## CsCdInCl6 in Imma
ML-DFT (r2SCAN) results
formation enthalpy: -1.6 eV/atom

## BaAg4AuS2 in P4/mmm
ML-DFT (r2SCAN) results
formation enthalpy: -0.5 eV/atom

## B$_2$MoO$_6$ in P222$_1$, orthorhombic
ML-DFT (r2SCAN) results
formation enthalpy: -2.3 eV/atom

## Au$_3$Sc$_9$V$_2$Zn in P3m1, trigonal
ML-DFT (r2SCAN) results
formation enthalpy: -0.4 eV/atom

## Bi$_6$O$_{12}$Ta in R$\bar{3}$, rhombohedral
ML-DFT-PBEsol results
formation enthalpy: -1.5 eV/atom

## GeRh$_2$Sc in P4/mmm, tetragonal
ML-DFT (r2SCAN) results
formation enthalpy: -0.8 eV/atom

## AlAuCaGa in C2/m, monoclinic
ML-DFT (r2SCAN) results
formation enthalpy: -0.6 eV/atom

## CsHPo in Amm2, orthorhombic
ML-r²SCAN+rVV10 results
formation enthalpy: -0.6 eV/atom